ML-r2SCAN+rVV10 with HSE06 band edges predicts that a tetragonal yttrium tetraboride (100) contact on tetragonal MgAs4(100), coincidence cell 2 (remark: this method failed a lab check) has an electron barrier of 0.72 eV. ML-r2SCAN+rVV10 with HSE06 band edges predicts that Fm-3m Pb(111) on Pmn21 Ag3PS4(010) (remark: this method failed a lab check) has an electron barrier of 0.88 eV. ML-r2SCAN+rVV10 with HSE06 band edges gives a hexagonal niobium nitride (10-10) contact on cubic strontium oxide (100), coincidence cell 2 (remark: this method failed a lab check) an electron barrier of 3.99 eV. ML-r2SCAN+rVV10 with HSE06 band edges gives a cubic yttrium antimonide (100) contact on proustite silver thioarsenite (11-20) (remark: this method failed a lab check) an electron barrier of 0.95 eV. ML-r2SCAN+rVV10 with HSE06 band edges gives Fm-3m Ag(100) on Cm InGa3N4(010) [wurtzite (11-20)] (remark: this method failed a lab check) an electron barrier of 0.56 eV. ML-r2SCAN+rVV10 with HSE06 band edges gives Pm-3m SrHg(111) on I4mm BaSrTi2O6(110) [perovskite (100)] (remark: this method failed a lab check) an electron barrier of 0.06 eV. ML-r2SCAN+rVV10 with HSE06 band edges predicts that a B1 erbium arsenide (100) contact on cubic calcium sulfide (100) (remark: this method failed a lab check; 4f levels left out) has an electron barrier of 1.29 eV. ML-r2SCAN+rVV10 with HSE06 band edges gives Fm-3m VH2(110) on Pm-3m KMgF3(100) (remark: this method failed a lab check) an electron barrier of 3.35 eV. ML-r2SCAN+rVV10 with HSE06 band edges predicts that a cubic titanium nitride (100) contact on cuprite cuprous oxide (111) (remark: this method failed a lab check) has an electron barrier of 0.56 eV. ML-r2SCAN+rVV10 with HSE06 band edges gives a cubic FeCo(110) contact on cubic sodium chloride (110), coincidence cell 2 (remark: this method failed a lab check) an electron barrier of 2.16 eV. ML-r2SCAN+rVV10 with HSE06 band edges predicts that Im-3m Na(110) on Pnma SrCaGe(100) (remark: this method failed a lab check) has an electron barrier of 0.26 eV. ML-r2SCAN+rVV10 with HSE06 band edges gives a fcc nickel(110) contact on orthorhombic barium chloride (001) (remark: this method failed a lab check) an electron barrier of 2.03 eV. ML-r2SCAN+rVV10 with HSE06 band edges predicts that a tantalum nitride (11-20) (P-62m) contact on tetragonal tellurium dioxide (101) (remark: this method failed a lab check) has an electron barrier of 2.17 eV. ML-r2SCAN+rVV10 with HSE06 band edges gives P63/mmc Ti3AlC2(0001) on I-42d MgSiAs2(001) (remark: this method failed a lab check) an electron barrier of 0.84 eV. ML-r2SCAN+rVV10 with HSE06 band edges gives a cubic actinium dihydride (111) contact on cubic lithium chloride (100) (remark: this method failed a lab check) an electron barrier of 2.32 eV. ML-r2SCAN+rVV10 with HSE06 band edges gives a tetragonal tin(100) contact on rhombohedral RbTbSe2(10-14) (remark: this method failed a lab check; 4f levels left out) an electron barrier of 1.06 eV. ML-r2SCAN+rVV10 with HSE06 band edges predicts that Im-3m Cr(100) on P63/mmc GaSe(0001), fit 2 (remark: this method failed a lab check) has an electron barrier of 0.92 eV. ML-r2SCAN+rVV10 with HSE06 band edges gives a C15 PrPt2(100) contact on cubic germanium(110) (remark: this method failed a lab check; 4f levels left out) an electron barrier of 0.70 eV. ML-r2SCAN+rVV10 with HSE06 band edges gives a tetragonal hafnium dihydride (101) contact on cubic gallium phosphide (110) (remark: this method failed a lab check) an electron barrier of 1.12 eV. ML-r2SCAN+rVV10 with HSE06 band edges gives a face-centered cubic gold(110) contact on cubic lead selenide (100) (remark: this method failed a lab check) an electron barrier of -0.10 eV. ML-r2SCAN+rVV10 with HSE06 band edges gives a hexagonal yttrium diboride (10-10) contact on Ba2O3(10-1) (P2_1/c) (remark: this method failed a lab check) an electron barrier of 1.61 eV. ML-r2SCAN+rVV10 with HSE06 band edges gives a CaF2-type nickel disilicide (111) contact on orthorhombic strontium hydride (001) (remark: this method failed a lab check) an electron barrier of 1.14 eV. ML-r2SCAN+rVV10 with HSE06 band edges gives a hexagonal magnesium(10-11) contact on antifluorite sodium telluride (111) (remark: this method failed a lab check) an electron barrier of 0.71 eV. ML-r2SCAN+rVV10 with HSE06 band edges gives a cubic TmAu(110) contact on tetragonal copper tungsten sulfide (001) (remark: this method failed a lab check; 4f levels left out) an electron barrier of 0.54 eV.